Neural-network predictions for known or invented materials:

Compound, Symmetry, Case, Theory, Remark, Result
Mg3Ta2N4, Cm, (010) surface, ML-DFT-r2SCAN, -, work function Φ 3.33 eV
silicon yttrium aluminum oxynitride glass (Si₀.₄₈Y₀.₂₆Al₀.₂₆O₁.₁₃₉N₀.₄), -, -, an ML model of a learned potential, -, mass density 3.47 g/cc
RuGe, P2₁3, "interstitial hydrogen atom, optimal growth conditions for forming the defect", ML-r2SCAN with HSE06 band edges, further charges may be stable, formation energy with the Fermi level at midgap 1.36 eV
Pt₂PTe₂, P6₃/mmc, "neutral platinum-site vacancy, Pt-rich chemical potentials", ML-DFT-r2SCAN, -, formation enthalpy 1.85 eV
CuCo2Se4, C2/m, -, ML-DFT-r2SCAN, -, enthalpy of formation -0.27 eV atom⁻¹
"CdSe₀.₈₁₂₅S₀.₁₈₇₅/Ga₀.₆₂₅Al₀.₃₇₅Sb, (001) orientation, at the in-plane lattice constant of InP", -, -, ML-HSE06 + spin-orbit coupling, this method failed a lab check, barrier height for electrons going from CdS₀.₁₈₇₅Se₀.₈₁₂₅ to Al₀.₃₇₅Ga₀.₆₂₅Sb 1.04 eV
BiSbTeK₂, R3m, -, ML-rev-vdW-DF2, -, enthalpy of formation -0.53 eV atom⁻¹
Ga₄SbSe₃, I4/mmm, -, ML-r2SCAN+rVV10, -, predicted band-gap energy 0.00 eV